Machine-learning estimates, not calculations

At the ML-estimated r2SCAN level, N migration by the interstitial mechanism in SrTiO3 [I4/mcm] (tetragonal, charge +1) shows a migration barrier of 1.64 eV.
At the surrogate r2SCAN level, diffusion of O-site As via O vacancies in rhombohedral lithium tantalate (singly positive) shows a migration barrier of 2.41 eV.
At the ML-estimated HSE06 level, migration of the Mn interstitial in bixbyite scandium oxide (singly positive) shows a migration barrier of 1.01 eV.
According to ML-HSE06, B substituting for In next to interstitial Cr in cubic indium oxide (remark: shallow levels aren't counted) has an E(+1/+2) - E_VBM of 2.23 eV.
At the ML-HSE06 level, Mn substituting for Hf next to W substituting for Hf in monoclinic hafnium oxide shows an E_bind (energy cost of separating the pair) for (Mn_Hf-W_Hf)⁻² formed from Mn_Hf⁻² + W_Hf⁰ of 0.12 eV.
At the ML-estimated r2SCAN level, migration of the Cu interstitial in diamond-cubic silicon (singly negative) shows a migration barrier of 0.47 eV.
According to surrogate HSE06, N substituting for S next to Zn substituting for W in 2H-tungsten disulfide [P6₃/mmc] (remark: shallow levels aren't counted) has an E(-1/0) - E_VBM of 0.24 eV.
At the ML-predicted HSE06 level, Be substituting for Si next to interstitial Na in α-quartz silica shows an E_bind (energy cost of separating the pair) for (Be_Si-Naᵢ)⁰ formed from Be_Si⁻¹ + Naᵢ⁺¹ of 1.8 eV.
According to estimated HSE06, Mg substituting for Sn next to Ta substituting for Sn in rutile tin dioxide has an E_bind (energy cost of separating the pair) for Fermi level at the valence band maximum of 0.12 eV.
According to ML-estimated HSE06, C substituting for Be next to Ta substituting for Be in bromellite (beryllium oxide) has an E_bind (energy cost of separating the pair) for (C_Be-Ta_Be)⁻³ formed from C_Be⁻² + Ta_Be⁻¹ of 3.4 eV.
At the ML-estimated HSE06 level, S substituting for As next to Sc substituting for Ga in CuAu-type In₀.₅Ga₀.₅As (long-range-ordered alloy) shows an E_bind (energy cost of separating the pair) for Fermi level in the middle of the gap of 0.24 eV.
According to ML-HSE06, Al substituting for Zr next to interstitial vanadium in monoclinic zirconia has an E_bind (energy cost of separating the pair) for (Al_Zr-vanadiumᵢ)⁺¹ formed from Al_Zr⁻¹ + vanadiumᵢ⁺² of 1.32 eV.
At the ML-predicted HSE06 level, Br substituting for C next to Ca substituting for C in 4H-silicon carbide [P6₃mc] (remark: shallow levels aren't counted) shows an E_CBM - E(0/+1) of 0.66 eV.
At the ML-HSE06 level, C substituting for P next to interstitial Cr in cubic indium phosphide [F4̄3m] (remark: shallow levels aren't counted) shows an E_CBM - E(0/+1) of 0.52 eV.
According to ML-HSE06, Ti substituting for Al next to interstitial Ni in rhombohedral lanthanum aluminate (remark: shallow levels aren't counted) has an E(+3/+4) - E_VBM of 0.72 eV.
At the ML-estimated HSE06 level, La on Si's site next to Te on N's site in β-Si3N4 [P63/m] (remark: shallow levels aren't counted) shows an E_CBM - E(0/+1) of 4.28 eV.
According to estimated HSE06, Hf substituting for Ga next to interstitial Li in wurtzite gallium nitride has an E_bind (energy cost of separating the pair) for Fermi level at the conduction band minimum of -0.39 eV.
At the ML-r2SCAN level, migration of the Sb interstitial in zinc-blende ZnS (singly positive) shows a migration barrier of 0.7 eV.
According to surrogate HSE06, Na substituting for Al next to Zr substituting for Al in α-alumina has an E_bind (energy cost of separating the pair) for Fermi level at the valence band maximum of -0.17 eV.
At the ML-predicted HSE06 level, B on Hf's site next to P on O's site in HfZrO4 [Pc] (an ordered alloy) (remark: shallow levels aren't counted) shows an E_CBM - E(+2/+4) of 3.08 eV.
At the ML-HSE06 level, Ti substituting for W next to a vacant W site in 2H-tungsten diselenide shows an E_bind (energy cost of separating the pair) for (Ti_W-Va_W)⁻² formed from Ti_W⁻¹ + Va_W⁻¹ of 0.56 eV.
According to ML-predicted HSE06, As on Zn's site next to interstitial Zn in wurtzite ZnO [P63mc] has an E_bind (energy cost of separating the pair) for Fermi level at the valence band maximum of -2.51 eV.
At the ML-HSE06 level, S substituting for As next to Y substituting for Ga in cubic gallium arsenide shows an E_bind (energy cost of separating the pair) for (S_As-Y_Ga)⁺¹ formed from S_As⁺¹ + Y_Ga⁰ of 0.33 eV.
According to ML-predicted HSE06, Lu substituting for Cu next to Mg substituting for Cu in cuprous oxide (Cu₂O) [Pn3̄m] has an E_bind (energy cost of separating the pair) for Fermi level at the valence band maximum of -1.97 eV.